crystal  space group  system  method  remark  ionization energy [eV]
(121)-oriented LiMgAlP$_2$ surface  I-4  from the bulk band edges  ML-HSE06 hybrid DFT  -  5.51
(100)-oriented Al$_2$GeSe$_4$ surface  C2/m  from the bulk band edges  ML-r²SCAN+rVV10  -  4.72
(01-15)-oriented NdPaO$_4$ surface  R-3m  from the bulk band edges  ML-r2SCAN meta-GGA  4f levels left out  6.45
(30-1)-oriented KInP surface  C2/m  from the bulk band edges  ML-r²SCAN+rVV10  -  3.26
(310)-oriented aluminum antimonide surface  Pm-3n  from the bulk band edges  ML-HSE06 hybrid DFT  -  5.29
(021)-oriented Sc$_2$OSe$_2$ surface  P2$_1$/c  from the bulk band edges  ML-r2SCAN meta-GGA  -  5.81
(021)-oriented C$_{12}$H$_{14}$O$_4$Zn surface  Cc  from the bulk band edges  ML-r2SCAN meta-GGA  -  6.16
(100)-oriented Mg$_5$TeSe$_4$S$_2$ surface  P2$_1$  from the bulk band edges  ML-r²SCAN+rVV10  -  5.77
(001)-oriented Zn$_2$Ge$_2$AsP$_3$ surface  C2  from the bulk band edges  ML-HSE06 hybrid DFT  -  4.95
KSn2Br5  I4/mcm  (101) surface, from the bulk band edges  ML-HSE06 hybrid DFT  -  6.64
(001)-oriented HgMgO$_2$ surface  Pnma  from the bulk band edges  ML-HSE06 hybrid DFT  -  6.75
(001)-oriented NiCuP$_2$O$_7$ surface  Imma  from the bulk band edges  ML-r2SCAN meta-GGA  -  7.44
Na3BeAlSi2O8  P21212  (310) surface, from the bulk band edges  ML-r2SCAN meta-GGA  -  6.76
(100)-oriented BaCaZnP$_2$ surface  Cmc2$_1$  from the bulk band edges  ML-r²SCAN+rVV10  -  3.63
Na2SbAsSeS3  P1  (10-2) surface, from the bulk band edges  ML-HSE06 hybrid DFT  -  5.30
(010)-oriented copper hydroxyfluoride surface  P2$_1$/c  from the bulk band edges  ML-HSE06 hybrid DFT  -  7.67
NaTaS3  Pnma  (112) surface, from the bulk band edges  ML-r2SCAN meta-GGA  -  6.19
Y2GeO5  C2/c  (10-1) surface, from the bulk band edges  ML-r2SCAN meta-GGA  -  7.42
Sc2(CN2)3  C2/m  (010) surface, from the bulk band edges  ML-r2SCAN meta-GGA  -  5.97
MgCd2S3  Cc  (110) surface, from the bulk band edges  ML-r²SCAN+rVV10  -  6.54
(111)-oriented potassium hexafluorogermanate surface  Fm-3m  from the bulk band edges  ML-r2SCAN meta-GGA  -  8.80
Ba5CaPo6  R3  (2-1-16) surface, from the bulk band edges  ML-r²SCAN+rVV10  -  4.45
(010)-oriented LaAs$_3$O$_9$ surface  C222$_1$  from the bulk band edges  ML-r2SCAN meta-GGA  -  9.62
(001)-oriented Pb$_2$CdO$_2$F$_2$ surface  C2/m  from the bulk band edges  ML-HSE06 hybrid DFT  -  5.96